According to an ML model of a dielectric-dependent hybrid + spin-orbit coupling, the interface of AgNbO$_3$ with Ca$_{0.5}$Pb$_{0.5}$SnO$_3$ grown on LaAlO$_3$(001) (remark: this method failed a lab check) has a conduction band lineup (Ca$_{0.5}$Pb$_{0.5}$SnO$_3$ measured from AgNbO$_3$) of 1.56 eV.

According to ML-r²SCAN+rVV10 with HSE06 band edges, monolayer arsenene on a Co(0001) electrode (remark: this method failed a lab check) has a φ$_{Bn}$ of 0.74 eV.

According to ML-r²SCAN+rVV10 with HSE06 band edges, tetragonal CaMoO$_4$(101) with a hexagonal Be(10-11) overlayer (remark: this method failed a lab check) has a φ$_{Bn}$ of 0.59 eV.

At the ML-r²SCAN with HSE06 band edges level, YNi on BP(001) (remark: this method failed a lab check) shows a φ$_{Bn}$ of 0.93 eV.

According to ML-r2SCAN, V$_{As}$ (q = 0) in monoclinic Ca$_5$Ti$_2$As$_6$ (C2/c, No. 15) (As-rich) has a defect formation energy of 3.10 eV.

At the ML-r2SCAN level, a-SiO$_2$ with an Al metal gate (remark: a learned potential made the glass; this method failed a lab check) shows an effective metal work function of 3.93 eV.

At the ML-r2SCAN level, the triclinic Ag$_2$RuSiO$_2$F$_6$ (001) surface (P-1, No. 2) shows an ionization potential (IP) of 6.22 eV.

According to ML-r²SCAN, quasi-harmonic to first order, hexagonal FeNi$_4$Pt (P6$_3$/mmc, No. 194) has a mean linear thermal expansion coefficient at 300 K from r2SCAN of 10.9 ppm/K.